Estimated by a model fitted to DFT

{"compound": "Fm-3m Pt(111) on Pbam Y4C5(110)", "method": "surrogate r2SCAN+rVV10", "ideal work of separation [J/m2]": 3.57}
{"compound": "marcasite-type NiSb₂(010) on monoclinic InTaO₄(110)", "method": "surrogate r2SCAN+rVV10", "remark": "this method failed a lab check: work of separation", "ideal work of separation [J/m2]": 0.83}
{"compound": "Al(111) on W2C(111) (ζ-Fe2N structure)", "method": "surrogate r2SCAN+rVV10", "remark": "this method has passed no lab check, and failed one on pairs that react", "ideal work of separation [J/m2]": 3.24}
{"compound": "trigonal SrZn₂P₂(0001) on rhombohedral KErS₂(0001)", "method": "surrogate r2SCAN+rVV10", "ideal work of separation [J/m2]": 0.34}